Task: estimate the ML-r2SCAN result for PdIrAu2 (I-4m2).
Answer: maximum Drude plasma frequency 5.23 eV

Task: estimate the ML-r²SCAN+rVV10 result for tetragonal CuBSe2(110) on fluorite CaF2(110).
Answer: closest atomic contact across the interface 2.26 angstrom

Task: estimate the ML-r²SCAN+rVV10 result for cubic WCu3Te4 (P-43m).
Answer: Debye velocity 1.79 km s⁻¹

Task: estimate the ML-r2SCAN result for monoclinic Ga2PtY2 (C2/m).
Answer: RMS Fermi velocity 3.98 ×10⁵ m/s

Task: estimate the ML-r²SCAN+rVV10 result for cubic PbTe(111) on orthorhombic Ag3PSe4(010).
Answer: closest atomic contact across the interface 3.03 angstrom

Task: estimate the ML-r2SCAN result for tetragonal Bi6TiRb9O14 (P4/nbm).
Answer: lateral contraction ratio ν 0.267

Task: estimate the ML-r²SCAN+U result for monoclinic Te6O13 (Cm).
Answer: universal elastic anisotropy index 1.12

Q: What does ML-r2SCAN give for cubic InPtIrZr (F-43m)?
A: The interband part of Im ε(ω) at a photon energy of 1.25 eV is 16.7.

Task: estimate the ML-r2SCAN result for Ba2ZnIrSe6 (Fm-3m).
Answer: volumetric mass density 6.58 g/cm³

Task: estimate the ML-r2SCAN result for cubic Zn3Hf3N (Fd-3m).
Answer: energy of the lowest plasmon mode 16.3 eV

Task: estimate the ML-r²SCAN + SOC result for orthorhombic HgCaGeSe4 (Ama2).
Answer: conduction-electron spin splitting 0.1 meV

Task: estimate the ML-r2SCAN result for orthorhombic Ag4Nb3MnI6O26 (Pnma) (300 K).
Answer: thermal-conductivity-weighted median phonon lifetime 5.2 ps

Task: estimate the ML-r²SCAN+rVV10 and r²SCAN result for AgGa5Se8 (P-42m).
Answer: highest thickness-shear piezoelectric coupling K² 0.5 %

Q: What does ML-r2SCAN give for Al2Rh3 (P4/mmm)?
A: The lateral contraction ratio ν is 0.291.

Q: What does ML-r2SCAN give for tetragonal WZnCa2N4 (I-42m)?
A: The longitudinal sound velocity v_L is 5.38 km s⁻¹.

Q: What does ML-r2SCAN give for cubic AlMn3C (Pm-3m)?
A: The isochoric specific heat capacity (298 K) is 0.503 J/(g K).

Q: What does ML-r2SCAN give for orthorhombic NiYS3 (Pnma)?
A: The Young modulus is 105 GPa.

Task: estimate the ML-r2SCAN result for hexagonal TiY6Sb2 (P-62m).
Answer: bulk modulus 59 GPa

Q: What does ML-r²SCAN+U shifted to the HSE06 gap give for Cs7RbTl7Mo8Cl48 (R3m)?
A: The optical anisotropy Δn (589 nm) is 0.115.

Q: What does ML-r2SCAN give for orthorhombic MgCu2GeSe2S2 (Pmn21)?
A: The maximum longitudinal piezoelectric voltage coefficient is 30 mV m/N.

Task: estimate the ML-r²SCAN+rVV10 shifted to the HSE06 gap result for C16H16CoN2O8S2 (P-1).
Answer: direct absorption coefficient at 589 nm 0.0 per μm

Q: What does ML-r²SCAN+rVV10 give for monoclinic CaBaS2 (P21/c)?
A: The lattice vibrational free energy at 600 K is -160 meV/atom.

Q: What does ML-r2SCAN give for C15 Ni2Y?
A: The J_s is 0.030 T.

Task: estimate the ML-r2SCAN result for TaNi2Pt5 (I4/mmm).
Answer: stiffness matrix element C13 203 GPa